Estimates for ideal, clean interfaces

film of cubic PrPt2(111) on hexagonal MoC(10-10) by estimated r2SCAN+rVV10 → work of separation 3.77 J/m²
film of orthorhombic CaPtO3(110) on orthorhombic Sr2SnS4(010) by estimated r2SCAN+rVV10 → work of separation 1.05 J/m²
Fd-3m YRh2(110) on P63/mmc Ta3AlC2(0001) by estimated r2SCAN+rVV10 → work of separation 4.76 J/m²
film of cubic Pd(111) on hexagonal Pt2Si3(10-10) by estimated r2SCAN+rVV10 → work of separation 3.74 J/m²
film of hexagonal AlN(11-20) on trigonal GaPO4(10-10) by estimated r2SCAN+rVV10 → work of separation 1.43 J/m²
Cmc21 WP2(010) on Pnma TiSi(110) by estimated r2SCAN+rVV10 → work of separation 2.31 J/m²
film of tetragonal CuInSe2(101) on rhombohedral Ba2NF(01-12) by estimated r2SCAN+rVV10 → work of separation 0.55 J/m²
Rh(111) on top of Ta-terminated tungsten carbide-structured TaN(10−12) by estimated r2SCAN+rVV10 (remark: this method has passed no lab check, and failed one on pairs that react) → work of separation 5.22 J/m²
film of cubic HoTe(100) on tetragonal ScPO4(110) by estimated r2SCAN+rVV10 (remark: this method failed a lab check: work of separation) → work of separation 0.73 J/m²
film of hexagonal Lu(10-10) on tetragonal Sr4As2O(001) by estimated r2SCAN+rVV10 (remark: this method failed a lab check: work of separation) → work of separation 1.15 J/m²
film of tetragonal Hf2Ge(112) on cubic PrHg(111) by estimated r2SCAN+rVV10 → work of separation 2.73 J/m²
P63/mmc Zr(10-11) on P63/mmc C(0001) by estimated r2SCAN+rVV10 → work of separation 1.49 J/m²
film of cubic LaSn3(110) on tetragonal Mo5Si3(110) by estimated r2SCAN+rVV10 → work of separation 2.64 J/m²
Pnma TiB(101) on I4/mcm Cr5B3(101) by estimated r2SCAN+rVV10 → work of separation 5.23 J/m²
film of cubic LaMg3(100) on cubic Ac(110) by estimated r2SCAN+rVV10 → work of separation 1.49 J/m²
film of tetragonal In(101) on tetragonal LaOBr(001) by estimated r2SCAN+rVV10 (remark: this method failed a lab check: work of separation) → work of separation 0.25 J/m²
film of cubic Al(100) on trigonal La2O2Se(01-11) by estimated r2SCAN+rVV10 (remark: this method failed a lab check: work of separation) → work of separation 0.83 J/m²
film of tetragonal BaAl2Te4(100) on tetragonal BaHCl(101) by estimated r2SCAN+rVV10 → work of separation 0.32 J/m²
film of cubic Ni3Si(100) on triclinic HfZrO4(101) [baddeleyite (-101)] by estimated r2SCAN+rVV10 (remark: this method failed a lab check: work of separation) → work of separation 1.76 J/m²
Pd(001) on top of Ta3N5(110) by estimated r2SCAN+rVV10 (remark: this method failed its lab check) → work of separation 2.16 J/m²
Cm ScAl3N4(010) [wurtzite (11-20)] on Pnma SrZnO2(001) by estimated r2SCAN+rVV10 → work of separation 1.63 J/m²
film of tetragonal Ba2ZrO4(001) on cubic SrTiO3(100) by estimated r2SCAN+rVV10 → work of separation 1.23 J/m²
film of cubic Ac(100) on cubic LuS(100) by estimated r2SCAN+rVV10 → work of separation 1.1 J/m²
film of cubic LaCd(110) on hexagonal MoN(10-10) by estimated r2SCAN+rVV10 → work of separation 2.93 J/m²